Estimates for ideal, clean interfaces

At the estimated r²SCAN+rVV10 level, hexagonal NbB2 (0001) on a trigonal HfS2 (0001) substrate (remark: this method failed a lab check: work of separation) shows an interface separation energy of 2.1 J m⁻².
At the estimated r²SCAN+rVV10 level, Pm-3m LaMg(110) on F-43m GaP(110) (remark: this method failed a lab check: work of separation) shows an interface separation energy of 2.3 J m⁻².